Surrogate-model predictions

BN (0001) (layered boron nitride structure)–Pd (001) interface by ML-r2SCAN+rVV10 (remark: this method failed its lab check) -> work of interfacial separation per unit area 0.6 J m⁻²